Estimates, from a fitted model

# ML-estimated band gap [electron volts]; ML-estimated bulk modulus B [GPa]; ML-estimated coefficient of linear thermal expansion [10⁻⁶/K]; ML-estimated high-frequency dielectric constant
CuZnC4N4: 4.34 42 5.5 2.61
NiNa2Ge3S8: 2.21 28 15.1 4.85
InS0.9Se0.1: 1.78 40 14.6 7.9
Y2VO8P0.1Ta0.9: 3.71 150 5.1 4.02
ZnEr2NdCsS6: 2.77 52 14.5 5.4
Sr3TeS5: 2.14 44 17.2 5.6
CdEuSiS4: 2.64 46 10.6 4.98
In0.9Al0.1As: 0.62 61 5.3 11.6
Cu0.9Ag0.1In5S8: 1.35 68 10.3 6.8
Hf0.96Ir0.04S5 (Cmcm): 1.30 25 13.0 6.5
CsLuSrSe3: 3.05 34 17.5 4.81
Mg2Ge0.99Si0.01: 0.69 54 14.7 14.2
Tm3BrO4: 5.58 100 10.9 3.66
Ag3TaSe4: 2.26 22 13.7 5.3
MgK2S2O8: 7.61 41 23.2 2.33
AlZn3.84Sn2.16O8: 3.14 90 5.9 3.92